intermetallic Y₂₀Zn₉Ga₆Ag₅ (No. 99) by ML-r²SCAN → C12 45 GPa
intermetallic NbCuGa (No. 107) by ML-r²SCAN → C12 136 GPa